Estimates, from a fitted model

For each compound: ML-estimated linear coefficient of thermal expansion [10⁻⁶ K⁻¹]; ML-estimated isotropic shear modulus [GPa]; ML-estimated heat of formation [eV per atom]
Al0.96Sc0.04N: 4.2, 117, -1.65
Os2SiO6: 4.9, 104, -1.63
CeAl2AsH6: 15, 32.5, -0.45
Bi2S6O21: 16, 19.9, -1.36
cubic Hf0.55Ta0.45C0.94 (Fm-3m): 7.3, 212, -1.00
Y2P3F21: 22, 11.8, -3.29
orthorhombic Ba2YAlS5 (Cmc2_1): 13, 27.5, -2.17
Ca4GaTm3O10: 10, 64, -3.46
Eu2MgO4: 9, 67, -3.29
LaCr0.7Ag0.3O3: 11, 62, -2.88
Hg2.85Cd0.15N2O8: 25, 10.8, -0.47
Na0.94Ti0.78Ni0.22O2: 14, 68, -2.67
Co2Os2O7: 6.8, 80, -1.21
ZrTiCl7: 26, 8.3, -1.94
Ir0.45Rh0.55: 7.4, 185, -0.01
TiAl2S5: 15, 38.7, -1.38
Ti(WO4)2: -8, 33.2, -2.46
hexagonal Ta2CSe (P6_3/mmc): 9, 64, -0.76
orthorhombic La5Ca2ClO9 (Pnn2): 14, 47.5, -3.56
Ag1.97Cu0.03Pt3: 11, 64, 0.00
NdCr0.96Mg0.04O3: 9, 103, -3.17
TiGd2Cl2O4: 11, 44.1, -3.35
Na0.2025Fe2C0.0675O0.65: 16, 56, -0.54
BaSi2Ni2O7: 11, 52, -2.58